Estimates, from a fitted model

Columns: ML-estimated low-frequency dielectric constant; ML-estimated microhardness [HV]; ML-estimated ΔH_f [eV/atom]; ML-estimated polycrystalline shear modulus [GPa]
LaVSe₃O₁₀: 15 403 -1.79 25.9
NbO₆TiYb: 27 865 -3.36 76
CaCeEr2Ge3O12: 13 901 -2.98 55
SiP₂H₄O₉: 5.0 377 -2.08 29.4
Sr₂ZnTe₂Ge₂O₁₁: 11 489 -2.02 32.8
BeMoO4: 6.0 570 -2.32 26.9
LiNbZn₀.₉₅Mn₀.₀₅O₄: 15 678 -2.53 55
CoSeWO₆: 12 412 -1.52 33.7